Machine-learning estimates, not calculations

Crystal  Functional  Remark  Work of separation [J/m²]
Ta2N(0001) on top of In(101)  ML-r²SCAN+rVV10  -  3.08
Nb2AlC(0001) on top of CaWO4(101)  ML-r²SCAN+rVV10  this method failed a lab check: work of separation  1.62
CuPd(110) on top of Mo2C(111)  ML-r²SCAN+rVV10  this method has passed no lab check, and failed one on pairs that react  3.53
Nb3Si2(100) on top of CuInSe2(110)  ML-r²SCAN+rVV10  this method failed a lab check: work of separation  2.36
Al(111) on top of ilmenite-type CaSnO3(0001)  ML-r²SCAN+rVV10  this method failed a lab check: work of separation  0.64
Ti5Al2C3(0001) on top of TaB2(0001)  ML-r²SCAN+rVV10  -  7.21
P6/mmm YSi2(11-20) on Pnma PtSi(101)  ML-r²SCAN+rVV10  -  2.26
HfTe3(001) on top of BiInO3(110)  ML-r²SCAN+rVV10  this method failed a lab check: work of separation  0.32
Fd-3m LaNi2(110) on Pnma Ni2Si(001)  ML-r²SCAN+rVV10  -  3.89
TaNi2(001) on top of SnO2(100)  ML-r²SCAN+rVV10  this method failed a lab check: work of separation  3.08
HfW2(111) on top of Nb4AlC3(0001)  ML-r²SCAN+rVV10  -  6.09
Cu(111) on top of Rh(111)  ML-r²SCAN+rVV10  -  4.04
PdCu3(100) on top of LaGa2(0001)  ML-r²SCAN+rVV10  -  3.14
I4/mmm WSi2(001) on Ccce AuSn4(010)  ML-r²SCAN+rVV10  -  1.64
PtF4(010) on top of SrAl4O7(100)  ML-r²SCAN+rVV10  -  1.16
Bi(0001) on top of ZnO(11−20)  ML-r²SCAN+rVV10  this method failed a lab check: a work of adhesion's change between two substrates  0.53
Pm-3m ThRh3(111) on I4/mcm CuAl2(110)  ML-r²SCAN+rVV10  -  3.79
MgTiO3(01-12) on top of ZrS3(001)  ML-r²SCAN+rVV10  -  0.39
Ho(10-10) on top of Fe4N(110)  ML-r²SCAN+rVV10  -  3.46
SrMg2As2(0001) on top of hexagonal CdSe(0001)B  ML-r²SCAN+rVV10  -  0.89
Fm-3m SnF3(100) on Cmce Ba2PdF6(100)  ML-r²SCAN+rVV10  -  1.06
Pm-3m ZrRh3(110) on Fd-3m Si(100)  ML-r²SCAN+rVV10  this method failed a lab check: work of separation  4.83
Rh(100) on top of TiAl3(001)  ML-r²SCAN+rVV10  -  6.43
Re(0001) on top of MgF2(110)  ML-r²SCAN+rVV10  this method failed a lab check: a work of adhesion's change between two substrates  0.67